These notes report only estimates from a machine-learned model of what the named methods would give, not calculations or measurements. Some random noise has been added.

The ML-predicted r2SCAN+rVV10 prediction for the film-substrate work of separation (including relaxation, with the impurity remaining on the surface where it is more stable) of the Pb(001)/RhSi(110) (FeSi structure) interface after the addition of 3.2 P atoms per square nanometre (remark: this method has passed no lab check, and failed one on pairs that react) is about 0.9 J/m2.
[ML-predicted r2SCAN+rVV10] The work of separation (relaxed separated slabs minus the joined interface, per unit area, with the impurity on its preferred side) for an interface holding 8.2 atoms of Cl per square nanometre between W(110) and B-type pentoxide-type Nb2O5(110) (remark: this method failed a lab check: a work of adhesion's change between two substrates) is 0.4 J/m2.
When the FeGe/Ge(001) heterointerface hosting one Ag atom in an interstitial position (remark: an idealized interface) is treated with ML-predicted r2SCAN, the minimum segregation energy (interface minus semiconductor interior, at the most favourable site) is -1.8 eV.
For Bi substituting for Ge at the boundary between Ge(001) and a film of Sb (remark: an idealized interface), the ML-predicted r2SCAN dopant segregation energy (positive if the dopant prefers the semiconductor interior to every interface site) is -1.4 eV.
Going by ML-predicted r2SCAN+rVV10, the interfacial work of separation for W(110) in contact with orthorhombic perovskite-type LaScO3(100) across an interface containing a sheet density of 6.6e14 N atoms per cm² (remark: this method failed a lab check: a work of adhesion's change between two substrates) should be about 1.8 J/m².
Method: ML-predicted HSE06; property: defect-pair binding energy (all species neutral, positive for attraction); structure: the nearest-neighbour pair of a single C atom replacing O and the Zr_i defect in bixbyite Y2O3; value: 6.1 eV.
Evaluating the bulk-to-interface segregation energy for Mg substituting for Si at the interface that Si(001) forms with Ca (remark: an idealized interface) with ML-predicted r2SCAN gives -2.6 eV.
When substitutional Be on the Si site at the interface between TiCu (relaxed from COD 1524654) and Si(001) (remark: an idealized interface) is treated with ML-predicted r2SCAN, the segregation energy is -2.31 eV.
The ML-predicted HSE06 data give the pair binding energy for a defect pair in SiGe, ordered as zinc blende (the real alloy is random) with the B-on-Si substitution next to one Nb atom in an interstitial position (remark: all defects neutral) as 1.8 eV.
The value we adopt for the ML-predicted r2SCAN+rVV10 interfacial work of separation (both surfaces relaxed, impurity retained by the one that binds it more strongly) of a layer of Nb(110) on a substrate of LiF(110) (rock salt structure) with O impurities at 7.5e14 cm⁻² sandwiched between them (remark: this method failed a lab check: a work of adhesion's change between two substrates) is about 0.52 J/m2.
